formula & space group & functional & E_coh per atom [eV atom⁻¹] \\
\hline
Sr2ZnSbN & P21/m & ML-r²SCAN+rVV10 & 3.60 \\